Approximate values from a learned model for known or invented materials.

With ML-DFT (r2SCAN), we obtain for BaTm2MgO5 in Pnma (at 300 K) a median relaxation time of heat-carrying phonons of 16.4 ps. With ML-DFT (r2SCAN), we obtain for the Cu-Fe-Au compound CuFe₂Au₅ in I4/mmm a theoretical density of 15.4 g/cm^3.